The following values are all machine-learning estimates of the named functional's results, rather than calculations or measurements. Some random noise has been added.

Estimated segregation energy (dopant energy at the best interface site minus that inside the semiconductor) for SrSi on SiGe(110) with selenium on the Si sublattice at the interface (remark: an idealized interface) (estimated r2SCAN meta-GGA): about -3.1 eV.
This section concerns Mn on Ge's site next to interstitial O in diamond-cubic Ge (Fd-3m), whose binding energy Eb (positive if bound) for neutral defects in estimated HSE06 hybrid DFT is 1.10 eV.
Next is the NiGe (MnP type)/SiGe(001) interface with substitutional arsenic (remark: an idealized interface), where estimated r2SCAN meta-GGA puts the segregation energy (best interface site versus semiconductor bulk, negative values favour pile-up) at -0.87 eV.
Note that the estimated HSE06 hybrid DFT binding energy E_b (energy cost of separating the pair) for neutral defects for an Ag interstitial adjacent to F incorporated on the O sublattice in α-quartz germania (P3₁21) is 0.7 eV.
With estimated r2SCAN meta-GGA, the segregation energy per atom (most stable interface position minus a position inside the semiconductor) for substitutional selenium placed at the Nb3Pt-on-Si(001) interface (remark: an idealized interface) is -2.1 eV.
For an extra palladium atom between lattice sites bound to the vacancy-dopant cluster SnV in Si-I, the estimated HSE06 hybrid DFT interstitial binding energy (relative to the existing neutral cluster and a distant neutral interstitial, positive if bound) is 3.6 eV.
Note that the estimated HSE06 hybrid DFT incremental binding energy (separate cluster and interstitial minus the combined complex, all neutral) for a complex of one vacancy and one Be on adjoining lattice sites in α-Ge after capturing the oxygen interstitial is 2.4 eV.
The estimated r2SCAN meta-GGA value of the work of separation (relaxed separated slabs minus the joined interface, per unit area, with the impurity on its preferred side) for the Sn(100)/MoO2(-101) (tugarinovite structure) boundary decorated with sulfur at 4.6 atoms per nm² (remark: not checked against measurements) is 0.3 J/m².
With estimated r2SCAN meta-GGA, the minimum segregation energy (interface minus semiconductor interior, at the most favourable site) for substitutional zinc placed at the Y0.6B0.4O1.5-on-Si(001) interface (remark: an idealized interface; a learned potential made the glass) is 0.2 eV.
In estimated HSE06 hybrid DFT, the pair binding energy for neutral pair from neutral constituents (positive means attraction) associated with Ru on In's site next to interstitial B in bixbyite In2O3 (Ia-3) is 0.7 eV.
Estimated HSE06 hybrid DFT predicts the binding energy of the complex for neutral defects (positive = bound) for In(Mo)-V(S) in 2H-MoS2 to be 1.78 eV.
